Machine-learning estimates, not calculations

ML-predicted r2SCAN+rVV10 gives Ca(001) on YVO4(100) (zircon structure) (remark: this method failed a lab check: a work of adhesion's change between two substrates) a work of separation of 1.52 J/m².

ML-predicted r2SCAN+rVV10 predicts that cubic Ni(111) on cubic MgAg(110) has a work of separation of 2.98 J/m².

ML-predicted r2SCAN+rVV10 predicts that orthorhombic Ti$_9$Se$_2$(100) on cubic YZn(110) has a work of separation of 2.76 J/m².

ML-predicted r2SCAN+rVV10 predicts that orthorhombic Ru$_2$Si(010) on tetragonal Hf$_3$Te$_2$(001) has a work of separation of 1.19 J/m².

ML-predicted r2SCAN+rVV10 gives TiSi$_2$(021) [Cmcm] on cubic LaZn(110) a work of separation of 2.53 J/m².

ML-predicted r2SCAN+rVV10 predicts that orthorhombic Cu$_3$Al(001) on tetragonal ZrO$_2$(001) (remark: this method failed a lab check: work of separation) has a work of separation of 1.07 J/m².

ML-predicted r2SCAN+rVV10 gives Pm-3m PaIr3(100) on C2/m Sr2Ru3O10(10-1) a work of separation of 4.57 J/m².

ML-predicted r2SCAN+rVV10 predicts that cubic YH$_2$(110) on cubic Ti$_3$AlN(110) has a work of separation of 2.36 J/m².

ML-predicted r2SCAN+rVV10 predicts that P4/mmm TiAl(001) on I41/amd ThCl4(001) (remark: this method failed a lab check: work of separation) has a work of separation of 1.16 J/m².

ML-predicted r2SCAN+rVV10 gives cubic TiW(110) [bcc (110)] on cubic PrHg(110) a work of separation of 2.57 J/m².

ML-predicted r2SCAN+rVV10 predicts that tetragonal Ta$_2$Si(101) on orthorhombic WP$_2$(010) has a work of separation of 2.79 J/m².

ML-predicted r2SCAN+rVV10 predicts that Pt(001)/TaN-terminated ε-TaN-structured TaN(11$\bar{2}$1) (remark: this method has passed no lab check, and failed one on pairs that react) has a work of separation of 4.02 J/m².

ML-predicted r2SCAN+rVV10 predicts that cubic ZnSe(110) on tetragonal K$_2$HgO$_2$(001) has a work of separation of 0.24 J/m².

ML-predicted r2SCAN+rVV10 predicts that cubic HfB$_{12}$(111) on hexagonal Ho(0001) has a work of separation of 4.78 J/m².

ML-predicted r2SCAN+rVV10 gives hexagonal WC(10$\bar{1}$1) on cubic Au(111) a work of separation of 3.33 J/m².

ML-predicted r2SCAN+rVV10 gives I4/mcm Fe2B(211) on Im-3m Ta(100) a work of separation of 4.85 J/m².

ML-predicted r2SCAN+rVV10 predicts that cubic V$_3$Sb(100) on hexagonal LiNbO$_2$(0001) (remark: this method failed a lab check: work of separation) has a work of separation of 1.16 J/m².

ML-predicted r2SCAN+rVV10 gives P63/mmc Ti(0001) on Pm-3m CoGa(110) a work of separation of 4.51 J/m².

ML-predicted r2SCAN+rVV10 gives P63/mmc NbSe2(0001) on I4/mcm AgAuF4(112) (remark: this method failed a lab check: work of separation) a work of separation of 0.26 J/m².

ML-predicted r2SCAN+rVV10 gives trigonal MgBr$_2$(0001) on cubic PbTe(111) a work of separation of 0.16 J/m².

ML-predicted r2SCAN+rVV10 predicts that cubic Ta$_3$Al$_2$C(110) on cubic LiZnN(100) (remark: this method failed a lab check: work of separation) has a work of separation of 2.79 J/m².

ML-predicted r2SCAN+rVV10 gives cubic Th(111) on cubic Ni(100) a work of separation of 4.24 J/m².

ML-predicted r2SCAN+rVV10 gives tetragonal ZnGeAs$_2$(110) on cubic KBr(110) a work of separation of 0.27 J/m².

ML-predicted r2SCAN+rVV10 gives orthorhombic FeAl$_3$Si$_2$(110) on cubic Ta(110) a work of separation of 3.81 J/m².

ML-predicted r2SCAN+rVV10 predicts that orthorhombic Sr$_3$Sn$_2$O$_7$(100) on rhombohedral Ba$_2$NF(10$\bar{1}$4) has a work of separation of 1.32 J/m².

ML-predicted r2SCAN+rVV10 predicts that orthorhombic Co$_2$Si(001) on trigonal GeO$_2$(10$\bar{1}$0) (remark: this method failed a lab check: work of separation) has a work of separation of 2.72 J/m².

ML-predicted r2SCAN+rVV10 gives hexagonal Zr(0001) on cubic AlSb(100) (remark: this method failed a lab check: work of separation) a work of separation of 2.47 J/m².

ML-predicted r2SCAN+rVV10 predicts that cubic HoAs(100) on cubic MgS(100) (remark: this method failed a lab check: work of separation) has a work of separation of 0.55 J/m².

ML-predicted r2SCAN+rVV10 predicts that orthorhombic Nb$_3$B$_4$(001) on cubic TbMg(110) has a work of separation of 2.94 J/m².

ML-predicted r2SCAN+rVV10 predicts that Fm-3m SrO(100) on P4/nmm BiOBr(001) has a work of separation of 0.38 J/m².

ML-predicted r2SCAN+rVV10 predicts that I4/mcm Mo2B(001) on Cmcm BaZnOS(010) (remark: this method failed a lab check: work of separation) has a work of separation of 1.49 J/m².

ML-predicted r2SCAN+rVV10 gives tetragonal PdHg(101) on W(110) [Im$\bar{3}$m] a work of separation of 3.35 J/m².